Estimates for ideal, clean interfaces

tetragonal Ba2ZnN2(001) deposited on cubic MgRh2O4(100) by ML-estimated r2SCAN+rVV10 → work of separation per unit area 3.2 J/m^2
MgGa2O4(001)–Pd(111) interface by ML-estimated r2SCAN+rVV10 (remark: this method failed a lab check: a work of adhesion's change between two substrates) → interface separation energy 1.15 J/m^2
P-3m1 Sb2Te(0001) on C2/c GdNbO4(010) by ML-estimated r2SCAN+rVV10 (remark: this method failed a lab check: work of separation) → work of separation per unit area 0.25 J/m^2
P21/m HfSe3(10-1) on F-43m YPtSb(110) by ML-estimated r2SCAN+rVV10 → work of separation per unit area 1.16 J/m^2
tetragonal PbTiO3(210) deposited on orthorhombic BaZnF4(010) by ML-estimated r2SCAN+rVV10 → work of separation per unit area 0.9 J/m^2
Pmn21 WTe2(001) on Pnma PdSi(111) by ML-estimated r2SCAN+rVV10 → work of separation per unit area 0.99 J/m^2
SiC(111)B (F-43m) deposited on cubic HfO2(111) by ML-estimated r2SCAN+rVV10 → work of separation per unit area 1.94 J/m^2
P63/mmc MnAs(10-10) on P4/nmm BaHBr(001) by ML-estimated r2SCAN+rVV10 (remark: this method failed a lab check: work of separation) → work of separation per unit area 0.23 J/m^2
Im-3m Fe(110) on I-42m Cu2CdGeTe4(103) by ML-estimated r2SCAN+rVV10 (remark: this method failed a lab check: work of separation) → work of separation per unit area 2.27 J/m^2
cubic Y2Ti2O7(100) deposited on tetragonal Ca4As2O(001) by ML-estimated r2SCAN+rVV10 → work of separation per unit area 0.95 J/m^2
hexagonal MgB2(10-10) deposited on trigonal CaMg2N2(10-11) by ML-estimated r2SCAN+rVV10 (remark: this method failed a lab check: work of separation) → work of separation per unit area 3.15 J/m^2
CsCl-type HoRh(111) deposited on InSe(0001) (P63/mmc) by ML-estimated r2SCAN+rVV10 (remark: this method failed a lab check: work of separation) → work of separation per unit area 1.51 J/m^2